Surrogate-model predictions

At the ML-predicted HSE06 level, the first-neighbour pair formed by the Sc-on-Ga substitution and Ti occupying one Ga site in monoclinic Ga2O3 shows a complex binding energy for total charge +1 of 0.11 eV.
At the ML-HSE06 level, one Cd atom in place of a host Ge atom in the first coordination shell of Mg at a site normally held by Ge in rutile GeO2 (P42/mnm) shows a E_B (neutral) of 1.27 eV.
At the ML-HSE06 level, substitutional beryllium on the hafnium sublattice next to a C_Hf substitution in polar orthorhombic HfO2 shows an energy released by the reaction Be_Hf(+1) + C_Hf(+1) → Be_Hf–C_Hf(+2) of 1.55 eV.
According to ML-estimated HSE06, a complex of manganese at a zirconium site and a copper interstitial in monoclinic ZrO2 (remark: shallow levels aren't counted) has a thermodynamic +3/+2 level above the valence band of 0.59 eV.
At the surrogate HSE06 level, a single Si vacancy paired with the Ni_i defect at nearest-neighbour distance in 3C-SiC (remark: shallow levels aren't counted) shows a transition level for +1/0 relative to the VBM of 0.58 eV.
According to ML-HSE06, the Mg-on-Ga substitution next to a single Cu atom replacing Ga in zinc-blende GaAs (remark: shallow levels aren't counted) has a thermodynamic -1/-2 level above the valence band of 0.43 eV.
At the ML-HSE06 level, a single Be interstitial directly beside the Mg-on-Sn substitution in rutile SnO2 (remark: shallow levels aren't counted) shows a location of ε(+2/+1) above the valence band edge of 0.02 eV.
According to estimated HSE06, the N-on-P substitution adjacent to the B_In substitutional defect in zinc-blende InP has a binding energy for all-neutral constituents of -0.3 eV.
At the ML-predicted HSE06 level, Na on In's site next to Sc on In's site in bixbyite In2O3 shows a binding energy (positive if they attract) (Na_In(-1) + Sc_In(0) → Na_In–Sc_In(-1)) of 0.41 eV.
According to ML-estimated r2SCAN, vacancy-mediated vanadium diffusion on the germanium sublattice in Ge (singly positive) has a migration barrier of 1.27 eV.
According to ML-HSE06, a V_S vacancy beside substitutional Ti on the W sublattice in bulk 2H-WS2 (remark: shallow levels aren't counted) has a E(0/-1) − E_VBM of 0.18 eV.
According to ML-estimated HSE06, an interstitial vanadium atom neighboring a Ca substitutional in Si (remark: shallow levels aren't counted) has a (0/-1) defect level above the top of the valence band of 1.11 eV.
According to ML-predicted HSE06, a nearest-neighbor pair of Nb substituting for Zn and Li in place of one Zn atom in zinc-blende ZnSe has a binding energy (positive if they attract) (between neutral defects) of 2.37 eV.
According to ML-predicted HSE06, Na on Ga's site next to interstitial N in wurtzite GaN (remark: shallow levels aren't counted) has a transition level above valence band (0/-1) of 1.48 eV.
At the ML-HSE06 level, a complex of interstitial Cl and Ge on the Cd sublattice at nearest-neighbour separation in zinc-blende CdTe (F-43m) shows a binding energy for all-neutral constituents of 0.57 eV.
At the ML-predicted HSE06 level, interstitial O beside substitutional In on the W sublattice in bulk 2H-WSe2 (remark: shallow levels aren't counted) shows a transition level below conduction band (0/-1) of 1.15 eV.
At the ML-predicted HSE06 level, the nearest-neighbour pair of one C atom in place of a host Ge atom and I at a site normally held by Ge in zinc-blende SiGe (an ordered alloy) (remark: shallow levels aren't counted) shows a E(+3/+2) − E_VBM of 0.31 eV.
According to ML-predicted r2SCAN, interstitial As atoms in the +3 charge state in GaP (zinc-blende) has a diffusion barrier of 1.48 eV.
At the ML-HSE06 level, As in place of one Si atom paired with Cd at a Si site in quartz (SiO2) (P3221) (remark: shallow levels aren't counted) shows a 0/-1 level relative to the VBM of 2 eV.
According to ML-estimated HSE06, F occupying one O site next to Be at a site normally held by Al in alpha-Al2O3 (R-3c) (remark: shallow levels aren't counted) has a +1/0 level, VBM-referenced of 0.64 eV.
According to estimated HSE06, Sr occupying one Ga site directly beside the P_In substitutional defect in crystalline InGaZnO4, with Ga and Zn ordered in rows (remark: shallow levels aren't counted) has a CBM-referenced depth of ε(+2/+1) of 2.63 eV.
According to ML-estimated r2SCAN, Ba hopping via vacancies in Co (P63/mmc) (hcp, on Co's site, paired with a vacancy of Co) has a migration barrier of 1.61 eV.
At the ML-HSE06 level, the +1 state of mobile interstitial Nb in Y3Al5O12 (Ia-3d) (garnet) shows a migration enthalpy of 1.25 eV.
At the estimated HSE06 level, Nb on the Mo sublattice next to the La-on-Mo substitution in bulk 2H-MoS2 shows a binding energy of the complex formed via La_Mo(0) + Nb_Mo(-1) → La_Mo–Nb_Mo(-1) of 0.12 eV.
At the surrogate HSE06 level, the Hf interstitial with charge +4 in Si2N2O (orthorhombic) shows a migration energy of 1.55 eV.
According to estimated r2SCAN, copper migration by the interstitial mechanism in Y2O3 (Ia-3) (bixbyite, charge -1) has a long-range migration barrier of 1.09 eV.
According to ML-HSE06, a single Na atom replacing La adjacent to the V_La defect in rhombohedral LaAlO3 has a binding energy for E_F pinned at mid-gap of -0.85 eV.
According to estimated HSE06, interstitial fluorine next to interstitial fluorine in HfZrO4 (Pc) (an ordered alloy) has a binding energy for E_F pinned at the conduction band's bottom of 0.25 eV.
At the ML-predicted HSE06 level, a nearest-neighbor pair of carbon on the silicon site and carbon replacing a nitrogen atom in β-Si3N4 shows a neutral binding energy of 1.45 eV.
According to ML-r2SCAN, vacancy-mediated antimony diffusion in TiN (Fm-3m) (rock-salt, on Ti's site, paired with a vacancy of Ti) has a migration barrier of 3.79 eV.
At the estimated HSE06 level, substitutional Ge on the Be sublattice paired with a missing O atom in wurtzite BeO shows a binding energy evaluated at mid-gap of 3.18 eV.
At the ML-predicted HSE06 level, Li(B) diffusing via V(B) carrying total charge -3 in zinc-blende BAs shows an energy barrier for diffusion (excluding formation) of 3.7 eV.